Machine-learning estimates for materials that may not exist (not simulated directly):

When tetragonal Yb2MnN3 [I4/mmm] is calculated with ML-OFR2, the estimated E_gap is 0.00 eV.

We ran ML-DFT (r2SCAN) on LaMn2Ga5 [I4/mmm] and found that its estimated E_gap is 0.00 eV.

When hexagonal WAs2S4 [P-6] is calculated with ML-r²SCAN+rVV10, the estimated E_gap is 1.00 eV.

When hexagonal TiFeO [P6_3/mmc] is calculated with ML-DFT (r2SCAN), the estimated E_gap is 0.00 eV.

We ran ML-DFT (r2SCAN) on hexagonal Pd3Ta7O19 [P6_3/m] and found that its estimated E_gap is 0.00 eV.

We ran ML-r²SCAN+rVV10 on monoclinic LiCdBSe3 [Cc] and found that its estimated E_gap is 2.43 eV.

We ran ML-DFT (r2SCAN) on monoclinic SrHf2Sb2 [P2_1/m] and found that its estimated E_gap is 0.00 eV.

We ran ML-r²SCAN+rVV10 on monoclinic Sr2La3ThAu9S13 [P2/c] and found that its estimated E_gap is 1.89 eV.